Surrogate-model predictions

estimated HSE06 run on InGaZnO₄ (indium gallium zinc oxide) in P2/m, strontium incorporated on the gallium sublattice next to the gallium vacancy, ordered alloy structure finished: binding energy ((Sr_Ga–V_Ga) (q = -3) formed from Sr_Ga (q = -1) + V_Ga (q = -2), isolated defects minus complex) = 0.18 eV
ML-HSE06 run on monoclinic hafnium dioxide, lanthanum incorporated on the hafnium sublattice next to silicon incorporated on the oxygen sublattice finished: binding energy (Fermi level at the host's own trapped hole's level, isolated defects minus complex) = 0.99 eV
ML-estimated HSE06 run on zinc-blende ZnS in F-43m, Ti on Zn's site next to a vacancy of Zn finished: binding energy (neutral defects, isolated defects minus complex) = 3.55 eV
ML-HSE06 run on α-stannous oxide, carbon at an interstitial site next to cobalt at an interstitial site finished: binding energy ((Cᵢ–Coᵢ) (q = +1) formed from Cᵢ (q = 0) + Coᵢ (q = +1), isolated defects minus complex) = 0.7 eV
estimated HSE06 run on wurtzite AlN in P63mc, Ga on Al's site next to Sn on Al's site finished: binding energy ((Ga_Al–Sn_Al) (q = -1) formed from Ga_Al (q = 0) + Sn_Al (q = -1), isolated defects minus complex) = 0.06 eV
surrogate HSE06 run on wurtzite beryllia, nitrogen incorporated on the oxygen sublattice next to nitrogen incorporated on the oxygen sublattice finished: binding energy (neutral defects, isolated defects minus complex) = 1.08 eV
surrogate HSE06 run on α-quartz silicon dioxide, oxygen vacancy next to fluorine at an interstitial site finished: binding energy ((V_O–Fᵢ) (q = +1) formed from V_O (q = +2) + Fᵢ (q = -1), isolated defects minus complex) = 4.79 eV
estimated HSE06 run on Ge (germanium), substitutional gallium dopant next to a germanium self-interstitial finished: binding energy ((Ga_Ge–Geᵢ) (q = +1) formed from Ga_Ge (q = -1) + Geᵢ (q = +2), isolated defects minus complex) = 1.13 eV